MgAg2SiSe4 (I222) was studied in ML-r²SCAN+rVV10 and r²SCAN, where its hole polaron binding equals 25 meV.
Nd2OS2 (P-1) was studied in ML-r²SCAN+rVV10 and r²SCAN, where its hole polaron binding equals 98 meV.